A fitted model's guesses:

hexagonal SnTe3ThY in P63/mmc by ML-r2SCAN+rVV10 -> product of resistivity and electron mean free path along the least favourable axis 94 ×10⁻¹⁶ Ω m²
monoclinic Au2BO9Yb3 in C2/c by ML-r²SCAN -> bulk modulus (K) 144 GPa
orthorhombic Br2ITl in Pnna by ML-r2SCAN+rVV10 -> predicted minimum direct band gap 1.4 eV
rhombohedral ordered Y2Si0.875Sn0.125O in R3m by ML-r²SCAN -> visible light transmittance of a 10 nm film 36 %
tetragonal Al2O6Ra3 in I4/mmm by ML-r2SCAN shifted to the HSE06 gap -> refractive index perpendicular to the c axis at 589 nm 2.0
tetragonal Ag3AlHf4La2 in P-4m2 by ML-r²SCAN -> interband contribution to ε2 at 0.75 eV 50
La2TiGe2N6 in R-3m by ML-r²SCAN -> energy separation to the next conduction band 0.4 eV
Ca5Mn4S9 in Cm by ML-r2SCAN+U -> elastic stiffness constant C13 40 GPa
monoclinic Cs4P2S6 in C2/m by ML-r²SCAN -> F_vib(50 K) 34 meV per atom
Sr3Zn4Co3Cu5Au2 in P-6m2 by ML-r²SCAN -> interband contribution to ε2 at 2 eV 15
monoclinic AgGe2Sr in P21/m by ML-r²SCAN -> visible light transmittance of a 10 nm film 31 %
triclinic BiH11C8O7 in P-1 by ML-r2SCAN+rVV10 -> κL,min 1.0 W/(m K)
tetragonal Ag4As3Sc2Zn in P-4m2 by ML-r²SCAN -> elastic stiffness constant C33 128 GPa
monoclinic AsBa6Pd2 in C2/m by ML-r2SCAN+rVV10 -> elastic stiffness constant C66 5 GPa
CrNb2O5N in Pmn21 by ML-r2SCAN+U and HSE06 -> longitudinal piezoelectric d constant maximised over direction 7 pC/N
monoclinic F7IrNa4 in C2/m by ML-r2SCAN+SOC -> conduction-band spin-splitting coefficient α 0.000 eV Å
tetragonal Al2InMnNi2 in P4/mmm by ML-r²SCAN -> cohesive energy of the solid 4.1 eV/atom
monoclinic Mg3Pd4Zr2 in C2/m by ML-r²SCAN -> DOS(EF) (with SOC) 0.46 per eV per atom
Lu2Hf4Sb2PC2 in P-3m1 by ML-r²SCAN -> reflectance (λ = 450 nm) 41 %
hexagonal IrSn3Zr5 in P63/mcm by ML-r²SCAN -> reflectance (λ = 650 nm) 51 %
HoCr2Si2 in I4/mmm, (001) surface by ML-r²SCAN -> tensile surface stress τ averaged over in-plane directions 0.5 N/m
tetragonal CrGaMoO6 in P42nm by ML-r2SCAN+U and HSE06 -> largest electromechanical coupling k_t² 0.4 %
orthorhombic Al5Fe6Ir6Nb2Ti5 in Immm by ML-r²SCAN -> normalized volume derivative of the magnetic moment, (V/M)(dM/dV) 4.1
orthorhombic CsS4SiSm in P212121, substitutional arsenic on the sulfur site (AsS) by ML-r2SCAN+rVV10 with HSE06 band edges (remark: further charges may be stable; 4f levels left out) -> donor ionization energy (+1/0) 2.3 eV